ML estimates for known or invented materials

Formula & Symmetry & Functional & Rms Fermi velocity [×10⁵ m/s] \\
\hline
Ni$_4$As$_3$Se$_5$ & R3 & ML-r²SCAN & 3.13 \\
Ca$_6$Cu$_2$Ni$_{45}$P$_4$ & Fmm2 & ML-r²SCAN & 1.79 \\
Pd$_4$Au$_2$Al & P1 & ML-r²SCAN & 6.10 \\
La3Cu2Si3 & Cmcm & ML-r²SCAN & 2.39 \\